Compound, Symmetry, Case, Theory, Remark, Result
C6H12CaCo2O4, P21/c, -, ML-r2SCAN+rVV10, -, hole eff. mass 16.2 m_0
Ru3Cr–a-ZrO2 interface, -, -, ML-r²SCAN, a learned potential made the glass; this method failed a lab check, effective work function (EWF) 4.35 eV
interface of LaGaO3 with K0.5Ag0.5Ta0.75Nb0.25O3 (substrate: LaScO3(001)), -, -, an ML model of a dielectric-dependent hybrid + SOC, this method failed a lab check, valence band step from K0.5Ag0.5Ta0.75Nb0.25O3 to LaGaO3 -0.25 eV
Pr6LiBaN3Cl12, P-3, -, ML-r²SCAN, without LO-TO splitting, maximum zone-center phonon frequency (no LO-TO splitting) 620 cm-1
Ti9Se2N4, P-3c1, "neutral N vacancy, N-rich", ML-r²SCAN, -, energy of formation 3.89 eV
In2Tl2Si2TeS7, P-1, -, ML-GW (G₀W₀@r2SCAN), -, predicted band gap 2.98 eV
InNiSr, Pnma, -, ML-r²SCAN, without LO-TO splitting, maximum zone-center phonon frequency (no LO-TO splitting) 178 cm-1
bilayer LiAlP2S6, -, -, ML-r2SCAN+rVV10, this method failed a lab check, ideal work of separation 0.230 J/m2